Machine-learning estimates, not calculations

1. zinc blende AsB, vacancy-assisted diffusion of substitutional zirconium on boron sites, doubly negative: ML-r2SCAN migration barrier 3.69 eV
2. rutile O2Sn, carbon interstitial migration, doubly positive: estimated r2SCAN migration barrier 1.36 eV
3. rutile O2Ti, vacancy-assisted diffusion of substitutional zinc on titanium sites, net charge -6: ML-predicted r2SCAN migration barrier 1.54 eV
4. 4H-CSi, vacancy-assisted diffusion of substitutional iron on carbon sites, triply positive: ML-estimated r2SCAN migration barrier 4.57 eV
5. aluminum arsenide (AlAs), vacancy-assisted diffusion of substitutional nitrogen on arsenic sites, singly negative: ML-predicted HSE06 migration barrier 2.63 eV
6. Ni, vacancy-assisted diffusion of substitutional platinum on nickel sites: estimated r2SCAN migration barrier 1.43 eV
7. ZrSiO4 (space group I41/amd), N migration by the interstitial mechanism, zircon-type, charge +1: ML-estimated r2SCAN migration barrier 1.85 eV
8. rhombohedral AlLaO3, iron interstitial migration, doubly positive: ML-r2SCAN migration barrier 2.14 eV
9. bulk 2H-MoS2, silicon interstitial migration, doubly negative: ML-predicted r2SCAN migration barrier 1.14 eV
10. fluorite-type CoSi2, vacancy-assisted diffusion of substitutional potassium on silicon sites: ML-estimated r2SCAN migration barrier 2.42 eV
11. HfO2 (space group P21/c), Fe migration by the vacancy mechanism, monoclinic, on Hf's site, paired with a vacancy of Hf, charge -3: surrogate r2SCAN migration barrier 3.13 eV
12. Ge, vacancy-assisted diffusion of substitutional molybdenum on germanium sites, doubly negative: surrogate r2SCAN migration barrier 1.5 eV